Estimates from a network trained on simulations (not first-principles results):

ML-r2SCAN+U predicts that CaO8P2V2 (space group C2/c, monoclinic) has a mean electron effective mass of 0.83 electron masses.
ML-r2SCAN with hybrid band edges predicts that a film of a-La0.6Al0.4O0.91N0.39 on GaN (remark: a learned potential made the glass; this method failed a lab check) has an electron barrier of 1.24 eV.
an ML model of a dielectric-dependent hybrid+SOC gives KNbO3/SrZr0.5Hf0.5O3 on BaTiO3(001) (remark: this method failed a lab check) an electron barrier from the first layer into the second of 2.80 eV.
ML-evGW0 predicts that La3O12Sb5 (space group I-43m, cubic) has a predicted band gap of 5.16 eV.
ML-GW (G0W0 from HSE06) predicts that Cl3CsRb2 (space group Cmcm, orthorhombic) has a predicted band gap of 8.40 eV.
ML-vdW-DF3-opt2 gives BaRaTi2Te3O3 (space group Pm-3m) a formation energy of -2.20 eV per atom.
ML-r2SCAN+rVV10 gives O36Pb17PdTi6 (space group Cm, monoclinic) a shear modulus of 37.8 GPa.
ML-r2SCAN predicts that CuGeLa2O6 (space group P2_1/m, monoclinic) has a mean electron effective mass of 2.28 electron masses.